Estimated by a model fitted to DFT

{"formula": "monoclinic HfO2", "case": "nearest-neighbor pair of a missing hafnium atom and a La_Hf substitution", "xc": "estimated HSE06", "binding energy in the neutral charge state [eV]": 1.35}
{"formula": "4H-SiC", "sg": "P63mc", "case": "As substituting for Si paired with Sn on the C site", "xc": "surrogate HSE06", "fixed-charge binding energy for As_Si(+1) + Sn_C(+1) → As_Si–Sn_C(+2) [eV]": -0.27}
{"formula": "baddeleyite (ZrO2)", "case": "vacancy of Zr next to interstitial Mn", "xc": "surrogate HSE06", "defect-pair binding energy for v_Zr(0) + Mn_i(+2) → v_Zr–Mn_i(+2) [eV]": 3.95}